Properties predicted by machine learning for known or invented materials:

When BiGaGe metallic glass (atomic ratio Bi:Ga:Ge = 63:30:7) is calculated with ML-r²SCAN+rVV10 (remark: a learned potential made the glass), the mean coordination number is 5.4.

When Cs3KIr2O8 (space group P-3m1) is calculated with ML-DFT (r2SCAN), the density-of-states mass of conduction electrons is 9.5 m_0.

When Na<sub>2</sub>Mg<sub>3</sub>TiSe<sub>6</sub> (space group Cc, #9) is calculated with ML-DFT (r2SCAN), the density-of-states mass of conduction electrons is 5.0 m_0.

When La2Zr3GePd6 (space group Imm2) is calculated with ML-DFT (r2SCAN), the mass per unit volume is 8.54 g/cm^3.